Surrogate-model predictions

1. diamond-cubic Ge in Fd-3m, O on Ge's site next to interstitial N: ML-HSE06 (remark: shallow levels aren't counted) transition level above valence band (0/-1) 0.59 eV
2. GaInO4Zn in P2/m, defect pair of vanadium at an interstitial site and Ga-site Sn, an ordered alloy: ML-predicted HSE06 (remark: shallow levels aren't counted) transition level above valence band (+4/+3) 1.35 eV
3. zinc-blende AsGa in F-43m, nearest-neighbor Co_i–Ti_Ga pair: ML-estimated HSE06 (remark: shallow levels aren't counted) transition level above valence band (+2/+1) 0.27 eV
4. 4H-CSi, nearest-neighbor In_Si–B_C pair: surrogate HSE06 (remark: shallow levels aren't counted) transition level above valence band (+1/0) 0.06 eV
5. diamond cubic Si in Fd-3m, nearest-neighbor H_i–Se_Si pair: ML-HSE06 (remark: shallow levels aren't counted) transition level above valence band (+1/0) 1.04 eV
6. hexagonal GaN, nearest-neighbor N_i–Ta_Ga pair: surrogate HSE06 (remark: shallow levels aren't counted) transition level above valence band (+3/+2) 0.19 eV
7. β-Ga2O3, nearest-neighbor Ti_Ga–Se_O pair: surrogate HSE06 (remark: shallow levels aren't counted) transition level above valence band (+1/0) 3.46 eV
8. wurtzite BeO in P63mc, B on Be's site next to Cu on Be's site: ML-estimated HSE06 (remark: shallow levels aren't counted) transition level above valence band (-2/-4) 8.93 eV